Estimates, from a fitted model

Table. ML-estimated out-of-plane lattice constant [Å].
RbNaSe (P4/nmm), 7.5
Sm-Ga-Nb compound Sm<sub>2</sub>Ga<sub>9</sub>Nb<sub>5</sub> (I4/mmm), 5.8
Bi<sub>2</sub>ZnSiO<sub>6</sub> (P4mm), 6.2
InC<sub>2</sub>Cl<sub>3</sub>O<sub>5</sub> (I-42d), 10.6
Ho-Ga-Cu compound HoGa<sub>6.96</sub>Cu<sub>5.04</sub> (I4/mmm), 7.2
Mg-Al-Re compound MgAlRe (P6<sub>3</sub>/mmc), 7.9
BeCd3H6S6Cl2 (R-3m), 9.8
lithium cobalt bismuth oxide (LiCo<sub>2</sub>BiO<sub>4</sub>) (P4/nmm), 6.8
Ni-Cd-Ga compound Ni<sub>2</sub>CdGa (P4/mmm), 5.1
Mg(TeO<sub>3</sub>)<sub>2</sub> (P4<sub>2</sub>/mnm), 10.7
Ti-Ca-Bi compound Ti<sub>4</sub>CaBi<sub>2</sub> (I4/mcm), 6.0
terbium silver antimonide (TbAgSb) (P6<sub>3</sub>/mmc), 7.8
Ce-Sn-Au compound CeSn<sub>2</sub>Au<sub>4</sub> (I4/mcm), 9.7
CeGaPO (P4/nmm), 11.6
Eu<sub>2</sub>MnMo<sub>2</sub>S<sub>6</sub>O (P-42<sub>1</sub>m), 6.9
Ga<sub>1.2</sub>Si<sub>0.8</sub>Y (P6<sub>3</sub>/mmc), 7.9